Estimated by a model fitted to DFT

We ran estimated HSE06 on a B substitutional on In next to a Li substitutional on In (B_In–Li_In) in bixbyite diindium trioxide (Ia-3, #206) (remark: shallow levels aren't counted) and found that its transition level above valence band (+2/+1) is 0.48 eV.